Estimated by a model fitted to DFT

Q: What does ML-estimated HSE give for an arsenic–selenium defect pair (As<sub>Si</sub>–Se<sub>Si</sub>) in 4H-carborundum (space group P6<sub>3</sub>mc, hexagonal)?
A: The binding energy E<sub>b</sub> for (As<sub>Si</sub>-Se<sub>Si</sub>)<sup>•••</sup> formed from As<sub>Si</sub><sup>•</sup> + Se<sub>Si</sub><sup>••</sup> (positive = bound) is -0.94 eV.

Task: estimate the ML-estimated HSE result for B on Hf's site next to Nb on Hf's site in monoclinic HfO2 (space group P21/c).
Answer: binding energy E<sub>b</sub> for neutral pair from neutral constituents (positive = bound) 3.34 eV

Task: estimate the surrogate HSE result for Na on Si's site next to interstitial O in diamond cubic Si (space group Fd-3m).
Answer: binding energy E<sub>b</sub> for (Na<sub>Si</sub>-O<sub>i</sub>)<sup>×</sup> formed from Na<sub>Si</sub><sup>×</sup> + O<sub>i</sub><sup>×</sup> (positive = bound) 1.08 eV

Q: What does ML-HSE give for Si on Al's site next to interstitial N in theta-Al2O3 (space group C2/m)?
A: The binding energy E<sub>b</sub> for Fermi level at the conduction band minimum (positive = bound) is 0.38 eV.